Surrogate-model predictions

ML-estimated r2SCAN+rVV10 predicts that Pa(101) with a Ti5Si3(0001) overlayer has an interface separation energy of 3.4 J/m2.

ML-estimated r2SCAN+rVV10 predicts that SrTiO3(110) with a Ta2Se3(10-1) overlayer (remark: this method failed a lab check: work of separation) has an interface separation energy of 0.6 J/m2.